Q: What does ML-r2SCAN give for Ag4 Ni2 Rh1 in I4/mmm?
A: The optical dielectric constant (real part, 633 nm) is -8.1.

Task: estimate the ML-r2SCAN result for ScCu4Si2 in P42/mnm.
Answer: optical dielectric constant (real part, 633 nm) -2.9